CaLa₂SnO₆ in R3
functional: ML-r2SCAN
optical dielectric constant: 4.1

CaAgAs in Pnma
functional: ML-r2SCAN
optical dielectric constant calculated with r2SCAN: 14